Surrogate-model predictions for real and hypothetical materials (not first-principles results):

- monoclinic MoNi₄Ru [#12]: ML-r2SCAN meta-GGA estimated bandgap 0.0 eV
- Ba11AuP9 [Iba2]: ML-r2SCAN meta-GGA estimated bandgap 1.1 eV
- BaZn22Si3P34 [P21/m]: ML-r2SCAN meta-GGA estimated bandgap 0.9 eV
- YPdZn [Pnma]: ML-r2SCAN meta-GGA estimated bandgap 0.0 eV
- Ba2InSi2Ag4Pb [Imm2]: ML-r2SCAN meta-GGA estimated bandgap 0.0 eV
- monoclinic Zr₂Mn₄Al₂S [#8]: ML-r2SCAN meta-GGA estimated bandgap 0.0 eV
- Mg25SnSe27 [Imm2]: ML-r2SCAN+rVV10 estimated bandgap 0.9 eV
- triclinic Nb₃O₄Ru₂ [#2]: ML-r2SCAN meta-GGA estimated bandgap 0.0 eV
- monoclinic Ba₆Co₇F₂₆ [#8]: ML-r2SCAN+U estimated bandgap 3.6 eV
- tetragonal AgAlGeS₄ [#82]: ML-r2SCAN meta-GGA estimated bandgap 2.6 eV
- monoclinic YLiW₂O₈ [#13]: ML-r2SCAN+rVV10 estimated bandgap 4.0 eV
- monoclinic Cs₁₂Br₁₃ [#12]: ML-r2SCAN+rVV10 estimated bandgap 2.1 eV
- tetragonal Co₃PdZn₄ [#123]: ML-r2SCAN meta-GGA estimated bandgap 0.0 eV
- Yb2Co3O8 [C2]: ML-r2SCAN+U estimated bandgap 0.5 eV
- monoclinic Hf₂SiN₄ [#12]: ML-r2SCAN+D4 estimated bandgap 1.5 eV
- triclinic Ca₉La₃Co₄O₂₄ [#1]: ML-r2SCAN+U estimated bandgap 0.3 eV
- hexagonal BaNi₂Os₂Mn₂ZnSn₂ [#187]: ML-r2SCAN meta-GGA estimated bandgap 0.0 eV
- tetragonal BaLaZr₂O₄ [#129]: ML-r2SCAN meta-GGA estimated bandgap 0.0 eV
- triclinic In₃Ag₃Sn₈ [#2]: ML-r2SCAN+rVV10 estimated bandgap 0.0 eV
- trigonal LaAlP₄Rh₂ [#164]: ML-r2SCAN meta-GGA estimated bandgap 0.0 eV
- cubic FeCuPdZn [#216]: ML-r2SCAN meta-GGA estimated bandgap 0.0 eV
- orthorhombic TcC [#71]: ML-DFT (PBEsol) estimated bandgap 0.0 eV
- cubic (NH₄)₂ReCl₆ [#225]: ML-r2SCAN+rVV10 estimated bandgap 1.8 eV
- tetragonal V₂MoAl [#123]: ML-r2SCAN meta-GGA estimated bandgap 0.0 eV
- hexagonal Mn₄InGaN₂ [#187]: ML-r2SCAN meta-GGA estimated bandgap 0.0 eV
- trigonal Y₄MgIn₈Sn₄Au₇ [#164]: ML-r2SCAN meta-GGA estimated bandgap 0.0 eV
- monoclinic ordered Sn₀.₅Ge₀.₅ [#11]: ML-r2SCAN meta-GGA estimated bandgap 0.0 eV
- tetragonal Ca₃HgB₅ [#119]: ML-r2SCAN meta-GGA estimated bandgap 0.0 eV
- hexagonal LaPdIn [#189]: ML-r2SCAN meta-GGA estimated bandgap 0.0 eV
- CaGeN [P4/nmm]: ML-r2SCAN+rVV10 estimated bandgap 0.0 eV
- Na5MnOF5 [P4/mbm]: ML-r2SCAN+U estimated bandgap 2.3 eV
- orthorhombic Ba₃Zn₄Si₄ [#71]: ML-r2SCAN meta-GGA estimated bandgap 0.0 eV